{"compound": "tetragonal Nb4O5(201) on a grossite calcium dialuminate (100) substrate", "method": "ML-r2SCAN+rVV10", "shortest distance across [Å]": 1.8}
{"compound": "orthorhombic VAlO4", "space_group": "Pnna", "method": "ML-r2SCAN shifted to the HSE06 gap", "refractive index at 589 nm (along c)": 2.4}